Properties predicted by machine learning for materials that may not exist (not first-principles results)

* La₃Cu₆Si₅ (space group Immm), neutral copper vacancy (V(Cu)), Cu-rich chemical potentials: ML-r2SCAN energy of formation 0.89 eV
* GdCu2Au (space group Pmmn), neutral Cu vacancy, Cu-rich: ML-r2SCAN energy of formation 0.54 eV
* BaLaNbO₅ (space group P1̄), neutral oxygen vacancy (V(O)), O-rich chemical potentials: ML-r2SCAN energy of formation 5.88 eV
* MgSeO4 (space group Cmcm), neutral Mg vacancy, Mg-rich: ML-r2SCAN energy of formation 10.34 eV
* Hg₂TcTeO₆ (space group R3̄), neutral oxygen vacancy (V(O)), O-rich chemical potentials: ML-r2SCAN energy of formation 2.52 eV
* Ni3GaN (space group Pm-3m), neutral N vacancy, N-rich: ML-PBEsol energy of formation 0.04 eV
* Li4NiN2 (space group Cmcm), neutral N vacancy, N-rich: ML-r2SCAN energy of formation 2.39 eV
* Fe₁₃Ir₃ (space group P4/mmm), neutral iron vacancy (V(Fe)), Fe-rich chemical potentials: ML-r2SCAN energy of formation 1.73 eV
* SrAg₂BS₄ (space group I4̄2m), neutral sulfur vacancy (V(S)), S-rich chemical potentials: ML-r2SCAN+rVV10 energy of formation 0.92 eV
* HfMg2TiAl4N8 (space group P21/c), neutral N vacancy, N-rich: ML-r2SCAN energy of formation 4.12 eV
* K₂Mg₅In₂B₂N₈ (space group P1̄), neutral nitrogen vacancy (V(N)), N-rich chemical potentials: ML-r2SCAN energy of formation 2.00 eV
* Tl₂CeAg₂Se₄ (space group C2/m), neutral selenium vacancy (V(Se)), Se-rich chemical potentials: ML-r2SCAN+rVV10 energy of formation 1.90 eV